Estimated by a model fitted to DFT

formula; case; theory; remark; (-2/-4) level relative to the valence band maximum [eV]
m-HfO₂; complex of an interstitial fluorine atom and an interstitial nitrogen atom; surrogate HSE; shallow levels aren't counted; 3.9